Estimated by a model fitted to DFT

monoclinic HfO2 [P21/c], nickel atom at an interstitial site beside an extra, interstitial sodium atom by ML-estimated HSE06 (remark: shallow levels aren't counted) → thermodynamic +3/+2 level above the valence band 2.11 eV